Machine-learning estimates, not calculations

{"formula": "ZnSnSb₂(110)/CsBr(110) stack", "xc": "ML-predicted r²SCAN+rVV10", "ideal work of separation [J/m2]": 0.26}
{"formula": "Im-3m K(110) on Fd-3m LiZn(110)", "xc": "ML-predicted r²SCAN+rVV10", "ideal work of separation [J/m2]": 0.73}
{"formula": "Pm-3m LaMg(100) on Fm-3m SrSe(100)", "xc": "ML-predicted r²SCAN+rVV10", "remark": "this method failed a lab check: work of separation", "ideal work of separation [J/m2]": 0.64}
{"formula": "Ta(110)/GaSe(0001) (P6₃/mmc) stack", "xc": "ML-predicted r²SCAN+rVV10", "remark": "this method failed a lab check: work of separation", "ideal work of separation [J/m2]": 1.71}
{"formula": "P63mc CdBr2(0001) [4H polytype] on Fd-3m Ge(111)", "xc": "ML-predicted r²SCAN+rVV10", "ideal work of separation [J/m2]": 0.35}
{"formula": "Hf₅Te₄(100)/NaHoS₂(0001) stack", "xc": "ML-predicted r²SCAN+rVV10", "remark": "this method failed a lab check: work of separation", "ideal work of separation [J/m2]": 0.29}
{"formula": "antifluorite-type Na₂O(110) covered by NiAl(110)", "xc": "ML-predicted r²SCAN+rVV10", "remark": "this method failed a lab check: a work of adhesion's change between two substrates", "ideal work of separation [J/m2]": 1.36}
{"formula": "NiB(010)/Bi(01-12) stack", "xc": "ML-predicted r²SCAN+rVV10", "ideal work of separation [J/m2]": 1.37}
{"formula": "I-4 ZnIn2Se4(100) on Fd-3m MgAl2O4(100)", "xc": "ML-predicted r²SCAN+rVV10", "ideal work of separation [J/m2]": 1.12}
{"formula": "Pnma Cr3C2(001) on P3121 BaZnO2(01-12)", "xc": "ML-predicted r²SCAN+rVV10", "remark": "this method failed a lab check: work of separation", "ideal work of separation [J/m2]": 2.06}
{"formula": "Cs₂TeBr₆(100)/Cu₂ZnSnS₄(001) stack", "xc": "ML-predicted r²SCAN+rVV10", "ideal work of separation [J/m2]": 0.34}
{"formula": "CuS(0001)/MgMoN₂(0001) stack", "xc": "ML-predicted r²SCAN+rVV10", "remark": "this method failed a lab check: work of separation", "ideal work of separation [J/m2]": 2.24}
{"formula": "Mo₃Si(111)/NbAs₂(20-1) stack", "xc": "ML-predicted r²SCAN+rVV10", "ideal work of separation [J/m2]": 3.3}
{"formula": "MoC(10-11)/AgAuF₄(110) stack", "xc": "ML-predicted r²SCAN+rVV10", "remark": "this method failed a lab check: work of separation", "ideal work of separation [J/m2]": 2.99}
{"formula": "CuS₂(110)/Au(110) stack", "xc": "ML-predicted r²SCAN+rVV10", "ideal work of separation [J/m2]": 1.3}
{"formula": "Hf(0001) on Si-ended V3Si(111) (A15 structure)", "xc": "ML-predicted r²SCAN+rVV10", "remark": "this method has passed no lab check, and failed one on pairs that react", "ideal work of separation [J/m2]": 4.02}
{"formula": "Ir₃Si(001)/Si(100) stack", "xc": "ML-predicted r²SCAN+rVV10", "remark": "this method failed a lab check: work of separation", "ideal work of separation [J/m2]": 5.05}
{"formula": "RbLaSe₂(0001)/CaSb₂O₆(10-12) stack", "xc": "ML-predicted r²SCAN+rVV10", "ideal work of separation [J/m2]": 0.47}
{"formula": "CoGa₃(001)/NdZn(111) stack", "xc": "ML-predicted r²SCAN+rVV10", "ideal work of separation [J/m2]": 2.75}
{"formula": "Co₂FeSi(110)/rhombohedral CuAlO₂(01-12) stack", "xc": "ML-predicted r²SCAN+rVV10", "remark": "this method failed a lab check: work of separation", "ideal work of separation [J/m2]": 1.43}
{"formula": "TiN(100)/Pb(111) stack", "xc": "ML-predicted r²SCAN+rVV10", "ideal work of separation [J/m2]": 0.83}
{"formula": "Ta₂Ni(110)/Sm(0001) stack", "xc": "ML-predicted r²SCAN+rVV10", "ideal work of separation [J/m2]": 3.57}
{"formula": "HfMo₂(100)/DyCl₃(001) stack", "xc": "ML-predicted r²SCAN+rVV10", "remark": "this method failed a lab check: work of separation", "ideal work of separation [J/m2]": 1.31}
{"formula": "TaSb₂(001)/TiAl(101) stack", "xc": "ML-predicted r²SCAN+rVV10", "ideal work of separation [J/m2]": 3.26}
{"formula": "Co₃O₄(100)/NaInSe₂(10-14) stack", "xc": "ML-predicted r²SCAN+rVV10", "ideal work of separation [J/m2]": 1.33}
{"formula": "P21/m TaSe3(001) on Cmcm VB(010)", "xc": "ML-predicted r²SCAN+rVV10", "ideal work of separation [J/m2]": 2.53}
{"formula": "monazite-type LaPO₄(010) covered by Cu(111)", "xc": "ML-predicted r²SCAN+rVV10", "remark": "this method failed a lab check: a work of adhesion's change between two substrates", "ideal work of separation [J/m2]": 0.58}
{"formula": "Zr₅Te₆(10-10)/PdGa(111) stack", "xc": "ML-predicted r²SCAN+rVV10", "ideal work of separation [J/m2]": 1.97}
{"formula": "Ni₃Sn₄(100)/Nb₅B₆(010) stack", "xc": "ML-predicted r²SCAN+rVV10", "ideal work of separation [J/m2]": 4.17}
{"formula": "Pd(111)/YPt₂(110) stack", "xc": "ML-predicted r²SCAN+rVV10", "ideal work of separation [J/m2]": 3.59}
{"formula": "Re-terminated rhenium diboride-type ReB₂(0001) covered by Y(0001)", "xc": "ML-predicted r²SCAN+rVV10", "remark": "this method has passed no lab check, and failed one on pairs that react", "ideal work of separation [J/m2]": 3.48}
{"formula": "P63/mmc PtSb(10-10) on Amm2 BaTiO3(100)", "xc": "ML-predicted r²SCAN+rVV10", "remark": "this method failed a lab check: work of separation", "ideal work of separation [J/m2]": 0.65}